Learned estimates of DFT results for known or invented materials (not calculations):

ML-DFT-r2SCAN gives a neutral Ba-site vacancy (V_Ba) in Ba₂LaCu₃O₆ (P4/mmm, No. 123) (Ba-rich) a defect formation energy of 6.63 eV.
ML-DFT-r2SCAN predicts that Sr₇Sn₂Ge₄O₁₉ (I4̄2m, No. 121) has an electronic permittivity of 3.64.
ML-r2SCAN with HSE06 band edges gives a Si-site vacancy (V_Si) in PbMg₈Si₇F₄₈ (P1, No. 1) (remark: further charges may be stable) a transition level above valence band (0/-1) of 3.22 eV.
ML-DFT-r2SCAN gives zirconium-hafnium-phosphorus amorphous alloy (79 at.% Zr, 12 at.% Hf and 9 at.% P) (remark: a learned potential made the glass) a density of 7.25 g/cm³.
an ML model of the study of adsorption in HSE06+D4 (starting from r2SCAN+rVV10's structures) predicts that a (101̄0)-oriented TmTlV₁₅Co₃Mo₁₂ surface (P3m1, No. 156) has an adsorption energy of O by HSE06+D4 of -2.64 eV.
ML-r2SCAN+rVV10 with HSE06 band edges gives the monolayer GeSe/Sb(0001) interface (remark: this method failed a lab check) an electron barrier of 1.05 eV.
ML-DFT-r2SCAN gives NaCd₂GaTe₄ (I4̄2m, No. 121) a shear modulus of 10.0 GPa.
ML-r2SCAN+rVV10 gives Pmn21 Ag3AsS4(110) on P63mc InN(11-20) (remark: this method failed a lab check) a work of separation of 0.93 J/m².
ML-DFT-r2SCAN gives ScCu₂Ge₂ (I4/mmm, No. 139) a bulk modulus of 116 GPa.
ML-DFT-r2SCAN predicts that a (105)-oriented Mn₃Pt₂ surface (I4/mmm, No. 139) has an adsorption energy of O by r2SCAN of -1.01 eV.
ML-DFT-r2SCAN predicts that CaRhZnGe₂ (I4̄m2, No. 119) has a shear modulus of 36.4 GPa.
ML-r2SCAN+rVV10 with HSE06 band edges gives a TaP(001) contact to CaWO₄(112), fit 3 (remark: this method failed a lab check) an electron barrier of 0.87 eV.